Machine-learning estimates, not calculations

| Compound | Method | Remark | Work of separation [J/m²] |
|---|---|---|---|
| cubic Si (111) grown on hexagonal Sc$_{2}$O$_{2}$S (0001) | ML-estimated r2SCAN+rVV10 | - | 1 |
| rhombohedral MoB$_{2}$ (01$\bar{1}$2) grown on orthorhombic OsAs$_{2}$ (010) | ML-estimated r2SCAN+rVV10 | this method failed a lab check: work of separation | 2.3 |
| Pm-3m MgAu(110) on P63/mmc Zr(10-10) | ML-estimated r2SCAN+rVV10 | - | 2.6 |
| body-centered cubic Li (111) grown on β-ThCl$_{4}$ (100) | ML-estimated r2SCAN+rVV10 | this method failed a lab check: work of separation | 0.6 |